Neural-network predictions for possibly hypothetical materials:

We ran ML-r²SCAN on Ba2CdO2I2 (space group #12) and found that its electron Fröhlich parameter αe is 2.32.

When Cu4MgO3 (space group #13) is calculated with ML-r²SCAN, the electron Fröhlich parameter αe is 0.68.

When Sr2ZnWN4 (space group Pmn21) is calculated with ML-r²SCAN, the electron Fröhlich parameter αe is 2.08.

We ran ML-r²SCAN on Ag3WO3F3 (space group #146) and found that its electron Fröhlich parameter αe is 3.53.

We ran ML-r²SCAN+rVV10 and r²SCAN on Cs2TeCl6 (space group #225) and found that its electron Fröhlich parameter αe is 3.03.

When Ba3AsN (space group #194) is calculated with ML-r²SCAN+rVV10 and r²SCAN, the electron Fröhlich parameter αe is 1.36.

We ran ML-r²SCAN+rVV10 and r²SCAN on RbYMnTe3 (space group #63) and found that its electron Fröhlich parameter αe is 2.16.

We ran ML-r²SCAN on Zr2(CN2)N2 (space group #107) and found that its electron Fröhlich parameter αe is 1.44.

We ran ML-r²SCAN on KMg2(BF4)F4 (space group #7) and found that its electron Fröhlich parameter αe is 5.4.

When Tl2Pt2O7 (space group #227) is calculated with ML-r²SCAN, the electron Fröhlich parameter αe is 0.69.

We ran ML-r²SCAN+rVV10 and r²SCAN on BaHfN2 (space group #122) and found that its electron Fröhlich parameter αe is 1.54.

We ran ML-r²SCAN+rVV10 and r²SCAN on ordered ZnTe0.5Se0.5 (space group #8) and found that its electron Fröhlich parameter αe is 0.300.